## monolayer WSSe (S side down) on Ag(111)
ML-r2SCAN+rVV10 with HSE06 band edges results
remark: this method failed a lab check
Schottky barrier height for electrons: 0.33 eV